Surrogate-model predictions

compound & functional & remark & work of separation [J/m²] \\
\hline
film of TiSi$_{2}$(010) [Cmcm] on NaI(100) & surrogate r²SCAN+rVV10 & this method failed a lab check: work of separation & 0.51 \\